Surrogate-model predictions

ML-estimated HSE06 run on diamond (C), one O atom in an interstitial position immediately neighbouring Ni at an interstitial site finished: binding energy, neutral complex from neutral partners = 1.63 eV
ML-predicted HSE06 run on 4H-SiC, As on the Si sublattice in the first coordination shell of interstitial Cr finished: energy released by the reaction As_Si(+1) + Cr_i(+2) → As_Si–Cr_i(+3) = -1.05 eV
ML-estimated HSE06 run on rutile SnO2, nearest-neighbour pair of the Sn monovacancy and substitutional Si on the Sn site finished: binding energy (Fermi level at the conduction band's bottom) = 0.82 eV
ML-HSE run on diamond cubic Si [Fd-3m], Ga on Si's site next to interstitial vanadium (V, which isn't a vacancy) finished: binding energy (positive if they attract) (Ga_Si(-1) + vanadium_i(+2) → Ga_Si–vanadium_i(+1)) = 1.1 eV
surrogate HSE06 run on α-quartz SiO2, Cu interstitial beside B replacing a Si atom finished: charge-neutral pair binding energy = 6.24 eV
ML-estimated HSE06 run on anatase (TiO2), chlorine substituting for oxygen next to interstitial carbon finished: pair binding energy at total charge +7 = -1.13 eV
ML-predicted HSE06 run on monoclinic Ga2O3, Mo on the Ga sublattice directly beside a single Zn atom replacing Ga finished: pair binding energy (Mo_Ga(+1) + Zn_Ga(-1) → Mo_Ga–Zn_Ga(0)) = 0.51 eV
estimated HSE06 run on bixbyite In2O3, missing indium atom beside a V_In vacancy finished: binding energy when E_F lies at mid-gap = 1.31 eV
ML-HSE06 run on wurtzite GaN, complex of C in place of one N atom and Zr on the Ga site finished: binding energy (positive if they attract) (C_N(-1) + Zr_Ga(+1) → C_N–Zr_Ga(0)) = 0.5 eV
ML-predicted HSE06 run on InGaZnO4 [P2/m], extra, interstitial K atom beside an Ag_Zn substitution, an ordered alloy finished: binding energy (positive if they attract) (Ag_Zn(0) + K_i(+1) → Ag_Zn–K_i(+1)) = 0.24 eV
estimated HSE06 run on hafnon, HfSiO4, Cu_Hf substitution next to Fe substituting for Si finished: fixed-charge binding energy (q = 0) = 1.21 eV
ML-HSE06 run on polar orthorhombic HfO2, Mg_Hf-Co_i complex finished: pair binding energy (Mg_Hf(-2) + Co_i(-1) → Mg_Hf–Co_i(-3)) = 0.23 eV
ML-estimated HSE06 run on β-Si3N4, Ca on Si's site next to Zr on Si's site finished: Fermi-level-dependent binding energy at the conduction band's bottom = -1.79 eV
ML-predicted HSE06 run on m-ZrO2, C on Zr's site next to Mg on Zr's site finished: binding energy for C_Zr(+1) + Mg_Zr(0) → C_Zr–Mg_Zr(+1) = 1.27 eV
ML-HSE06 run on CuAu-I ordered InGaAs2, substitutional Cl on the As site directly beside a single Zn atom replacing In, an ordered alloy finished: complex binding energy for total charge +1 = 0.83 eV
surrogate HSE06 hybrid DFT run on α-aluminium oxide [R-3c, no. 167], vanadium interstitial paired with a Si-on-Al substitution finished: binding energy Eb (energy released on pairing) for p-type limit, EF = Ev = -1.01 eV